Properties predicted by machine learning (not simulated directly)

When La10Y5ZrAs2Pt6 in C2/m is calculated with ML-r2SCAN, the elastic constant (C66) is 23.6 GPa.

When SrAgLi2Si in Imm2 is calculated with ML-r2SCAN, the elastic constant (C66) is 19.8 GPa.

When Sn2Se5 in P1 is calculated with ML-r²SCAN+rVV10, the elastic constant (C66) is 10.9 GPa.

When YbEuAs10 in P21/m is calculated with ML-r2SCAN, the elastic constant (C66) is 27.7 GPa.

When Zr3TiCr2Sn2 in P4/mmm is calculated with ML-r2SCAN, the elastic constant (C66) is 61.9 GPa.

We ran ML-r2SCAN on TiTaCo2Ir2Zn2 in P-4m2 and found that its elastic constant (C66) is 36.3 GPa.

We ran ML-r2SCAN on LaPtZn in C2/m and found that its elastic constant (C66) is 22.7 GPa.

We ran ML-r²SCAN+rVV10 on Ba3Hg2RuAu3F9 in Cmmm and found that its elastic constant (C66) is 14.1 GPa.

We ran ML-r²SCAN+rVV10 and HSE06 on Mg4MnS5 in I-4 and found that its elastic constant (C66) is 27.6 GPa.

We ran ML-r²SCAN+U on RaZnCr2O8 in C2/m and found that its elastic constant (C66) is 21.6 GPa.

We ran ML-r²SCAN+rVV10 on La6Ir2Te3S in C2/m and found that its elastic constant (C66) is 27.8 GPa.

We ran ML-r2SCAN on Sc6Au5Si in Cmmm and found that its elastic constant (C66) is 26.3 GPa.

When CaMg2Ag2SnS6 in P21 is calculated with ML-r2SCAN, the elastic constant (C66) is 16.3 GPa.

We ran ML-r2SCAN on Pt2Ga2Bi in I4/mmm and found that its elastic constant (C66) is 37.3 GPa.

When LaBWO6 in Pc is calculated with ML-r²SCAN+U, the elastic constant (C66) is 43.7 GPa.

When Zr5PtZn4 in P4/mmm is calculated with ML-r2SCAN, the elastic constant (C66) is 69.2 GPa.